Formula & Method & Remark & Static dielectric constant ε$_{0}$ \\
\hline
amorphous Sn$_{0.86}$Ti$_{0.14}$O$_{2}$ & ML-r2SCAN & a learned potential made the glass & 16 \\
amorphous Zn51Al49 oxide & ML-r2SCAN & a learned potential made the glass & 10 \\